Surrogate-model predictions

ML-predicted r²SCAN+rVV10 predicts that Cmcm CaTi2O4(010) on P-3m1 BaMg2As2(0001) (remark: this method failed a lab check: work of separation) has a work of separation of 1.21 J/m². ML-predicted r²SCAN+rVV10 predicts that NiAs(10-10) [P6₃/mmc] with a LuMg(111) [Pm-3m] overlayer has a work of separation of 3.54 J/m². ML-predicted r²SCAN+rVV10 predicts that Si₂N₂O(110) (sinoite structure) covered by Cd(0001) (remark: this method failed its lab check) has a work of separation of 0.91 J/m². ML-predicted r²SCAN+rVV10 predicts that Bi₂Te₂Se(0001) [R-3m] with a NbTe₂(20-1) [C2/m] overlayer (remark: this method failed a lab check: work of separation) has a work of separation of 0.28 J/m².